Y2Pd3ZnSn4 [No. 10]
functional: ML-r²SCAN
L*: 76.8

MgGa4Co [No. 12]
functional: ML-r²SCAN
L*: 82.9

Ag6CuSb [P4/mmm]
functional: ML-r²SCAN
L*: 87.1

YPt2SnGe [P4/nmm]
functional: ML-r²SCAN
L*: 74.1

ScTi6Mn4CoPt2 [No. 123]
functional: ML-r²SCAN
L*: 78.6

Sr2FeGaN [No. 70]
functional: ML-r2SCAN+rVV10
L*: 71.4

AuAl5Si4 [No. 25]
functional: ML-r²SCAN
L*: 77.6

CaRh3P2 [No. 191]
functional: ML-r²SCAN
L*: 79.6